Rough figures, taken from calculations and perturbed at random

InP, Hf on the In site paired with a In vacancy in charge state -2, zinc-blende | approximate r2SCAN | migration barrier (in all three dimensions) 1.49 eV